According to ML-HSE06, AlLaSr2Se5 (No. 36) has an estimated E_g of 2.40 eV.

According to ML-HSE06 + SOC, the GaAs1−xPx (x = 0.0625)/AlAs1−xPx (x = 0.6875) heterojunction grown on In0.125Al0.875As(001) (remark: this method failed a lab check) has a hole barrier from GaAs0.9375P0.0625 into AlAs0.3125P0.6875 of 0.74 eV.